Machine-learning estimates, not calculations

crystal  symmetry  case  method  remark  result
4H-SiC  -  S dopant on a C site next to a vanadium dopant on a C site  estimated hybrid DFT (HSE06)  shallow levels aren't counted  (+/0) defect level above the top of the valence band 2.85 eV
α-Al2O3  R-3c  Ca at an Al site paired with Mo replacing an Al atom  estimated HSE06  shallow levels aren't counted  transition level for -2/-3 relative to the VBM 7.98 eV
Si-I  -  Si at an interstitial site as a nearest neighbour of one C atom in an interstitial position  ML-HSE06  shallow levels aren't counted  +1/0 ionization level above the VBM 0.57 eV
monoclinic ZrO2  P21/c  complex of Sr substituting for Zr and a single W atom replacing Zr at nearest-neighbour separation  estimated HSE06  shallow levels aren't counted  depth of the -2/-3 level below the CBM 0.01 eV
germanium  -  nearest-neighbor pair of a Cu atom at an interstitial site and interstitial Co  surrogate HSE06  -  energy lowering upon pairing, Co_i(+1) + Cu_i(+1) → Co_i–Cu_i(+2) -0.13 eV
monoclinic HfO2  -  complex of an As atom occupying an O site and In on the Hf site  ML-predicted HSE06  -  binding energy of the pair in charge state +4 1.89 eV
crystalline InGaZnO4, with Ga and Zn ordered in rows  -  Mg on Ga's site next to Re on Ga's site  ML-estimated HSE06  -  energy gain upon Mg_Ga(-1) + Re_Ga(+3) → Mg_Ga–Re_Ga(+2) 1.15 eV
HfZrO4  Pc  complex of Y on the Zr sublattice and an interstitial F atom at nearest-neighbour separation, an ordered alloy  surrogate HSE06  -  complex binding energy, Y_Zr(-1) + F_i(0) → Y_Zr–F_i(-1) 0.36 eV